All results below come from a machine-learned surrogate that estimates what the named method would give; none is a calculation or measurement. Some random noise has been added.

Checked the ML-predicted HSE06 neutral binding energy (referenced to the two isolated neutral defects, positive if pairing is favoured) for a pair of adjacent defects in SiGe, ordered as zinc blende (the real alloy is random) comprising the Ta_Si substitutional defect and La occupying one Ge site and got 3.9 eV.
Based on ML-predicted HSE06, the total vacancy-dopant binding energy for a dopant-vacancy complex of composition Zn2As2V in Si (remark: all defects neutral) is estimated at 7.13 eV.
Within ML-predicted HSE06, the defect-pair binding energy (all species neutral, positive for attraction) for O at a site normally held by Ge paired with the Zr_Ge substitutional defect at nearest-neighbour distance in SiGe comes to about 1.8 eV.
Applied to a complex of the vanadium interstitial and an extra Nb atom between lattice sites at nearest-neighbour separation in Si (Fd-3m), ML-predicted HSE06 gives the pair stabilization energy (energy saved by combining two neutral defects into a neutral complex) as 1.1 eV.
For the association energy (energy released on pairing, with all species neutral) for a defect pair in Si (Fd-3m) with Y substituting for Si next to a single C atom replacing Si, the ML-predicted HSE06 value is 1.5 eV.
For reference, the ML-predicted HSE06 neutral complex binding energy for the nearest-neighbour pair of the Si monovacancy and In at a site normally held by Si in SiGe is 1.2 eV.
For the cumulative binding energy of a cluster of one Te and three Zn substituted next to a vacancy in silicon (remark: all defects neutral), ML-predicted HSE06 yields about 8.48 eV.
